Estimates, from a fitted model

# ML-estimated Debye temperature [K]; ML-estimated melting point [K]; ML-estimated maximum zone-centre phonon frequency [cm⁻¹]; ML-estimated bulk modulus [gigapascals]
Mo0.7V0.3 = 445, 2427, 310, 236
Rb4Ge24 = 258, 800, 260, 53
In5Tb3O12 = 425, 2175, 660, 162
Pd5Ga2Lu = 280, 1519, 240, 145
Cd0.5Al0.5Te = 169, 1117, 330, 34.4
Ga9V2Li = 343, 1001, 350, 88
Re3La2Si5 = 347, 2083, 450, 153
YbPt4Cu10Au4Ag = 247, 1267, 260, 161